Estimated by a model fitted to DFT

Calculations on Na on Zr's site next to interstitial H in HfZrO4 (space group Pc) (an ordered alloy) with surrogate HSE06 (remark: shallow levels aren't counted) yield a transition level below conduction band (+2/+1) of 5.07 eV.
With surrogate HSE06, we obtain for a defect pair of a Mo-on-B substitution and H in an interstitial position (Mo_B–Hᵢ) in h-boron nitride (space group P6₃/mmc, hexagonal) a binding energy (positive if they attract) (Fermi level at mid-gap) of 2.41 eV.
With ML-predicted HSE06, we obtain for a defect pair of a Mg-on-Ge substitution and a Na-on-Ge substitution (Mg_Ge–Na_Ge) in α-quartz germanium oxide (space group P3₁21, trigonal) a binding energy (positive if they attract) (Mg_Ge(0) + Na_Ge(-1) → Mg_Ge–Na_Ge(-1)) of 2.73 eV.
With ML-estimated HSE06, we obtain for a defect pair of a Ti-on-Cu substitution and H in an interstitial position (Ti_Cu–Hᵢ) in cuprite dicopper oxide a binding energy (positive if they attract) (Ti_Cu(+1) + H_i(+1) → Ti_Cu–H_i(+2)) of -0.44 eV.
Calculations on a defect pair of a Mg-on-Hf substitution and a Mo-on-Hf substitution (Mg_Hf–Mo_Hf) in monoclinic hafnium dioxide (space group P2₁/c, monoclinic) with estimated HSE06 yield a binding energy (positive if they attract) (Mg_Hf(-2) + Mo_Hf(0) → Mg_Hf–Mo_Hf(-2)) of 0.12 eV.
Calculations on a defect pair of a Cu-on-In substitution and N in an interstitial position (Cu_In–Nᵢ) in CuAu-I ordered InGaAs₂ (space group P4̄m2, tetragonal) (modeled as an ordered alloy) with estimated HSE06 (remark: shallow levels aren't counted) yield a transition level above valence band (0/-1) of 0.19 eV.
Calculations on O on Si's site next to interstitial F in 4H-SiC (space group P63mc) with estimated HSE06 yield a binding energy (positive if they attract) (O_Si(0) + F_i(-1) → O_Si–F_i(-1)) of 1.66 eV.
With surrogate HSE06, we obtain for Sc diffusing interstitially in zinc(II) selenide (ZnSe) (charge state +3) a migration barrier of 1.38 eV.
With ML-HSE06, we obtain for a defect pair of a N-on-O substitution and Mn in an interstitial position (N_O–Mnᵢ) in cubic yttrium(III) oxide (space group Ia3̄, cubic) (remark: shallow levels aren't counted) a transition level below conduction band (+4/+3) of 4.8 eV.
Calculations on a defect pair of a Zn-on-Sn substitution and Ni in an interstitial position (Zn_Sn–Niᵢ) in rutile stannic oxide (space group P4₂/mnm, tetragonal) with ML-estimated HSE06 yield a binding energy (positive if they attract) (Zn_Sn(0) + Ni_i(+2) → Zn_Sn–Ni_i(+2)) of 1.95 eV.
Calculations on As on O's site next to Mn on Hf's site in HfSiO4 (space group I41/amd) with ML-HSE06 (remark: shallow levels aren't counted) yield a transition level above valence band (+1/0) of 2.54 eV.
Calculations on a defect pair of a Ge monovacancy and Fe in an interstitial position (V_Ge–Feᵢ) in zincblende SiGe (modeled as an ordered alloy) with ML-predicted HSE06 yield a binding energy (positive if they attract) (v_Ge(0) + Fe_i(+1) → v_Ge–Fe_i(+1)) of 1.41 eV.